Al4GeS4 (Pa-3), S on Ge's site by ML-DD-RSH-CAM (remark: further charges may be stable) -> transition level above valence band (+1/0) 2.35 eV
Al2CS (P-4m2), Mg at the Al position (Mg_Al) by ML-HSE06 (remark: further charges may be stable) -> transition level above valence band (+1/0) 0.34 eV
Al2ZnAg2S5 (Cm), interstitial H atom (H_i) by ML-HSE06 (remark: further charges may be stable) -> transition level above valence band (+1/0) 1.44 eV
ZnBeSi2P4 (I-4), Cu at the Zn position (Cu_Zn) by ML-HSE06 (remark: further charges may be stable) -> transition level above valence band (+1/0) 0.01 eV
MgSrNF (P4/nmm), N vacancy (V_N) by ML-r²SCAN with HSE06 band edges (remark: further charges may be stable) -> transition level above valence band (+1/0) 3.03 eV
Au2BaO4 (I41/a), Ba interstitial (Ba_i) by ML-r²SCAN with HSE06 band edges (remark: further charges may be stable) -> transition level above valence band (+1/0) 2.26 eV
MgCd7Te8 (F-43m), Dy on Cd's site by ML-HSE06 (remark: further charges may be stable; 4f levels left out) -> transition level above valence band (+1/0) 1.78 eV
BiLa2RbS5 (P-1), S vacancy (V_S) by ML-DD-RSH-CAM (remark: further charges may be stable) -> transition level above valence band (+1/0) 2.24 eV